Estimates, from a fitted model

For each compound: ML-estimated longitudinal wave velocity [km/s]; ML-estimated Debye temperature θ_D [K]; ML-estimated Young's modulus [gigapascals]; ML-estimated volume per atom V₀ [Å³ per atom]; ML-estimated formation enthalpy [eV per atom]
CuTeS4 = 3.45 220 36.6 23.1 -0.10
LiPtBr4Cl = 2.32 137 19.6 26.8 -0.82
KPb3Cl13 = 2.45 130 14.9 30.6 -0.93
NaMgInSe3 = 3.40 201 35.4 26.9 -1.12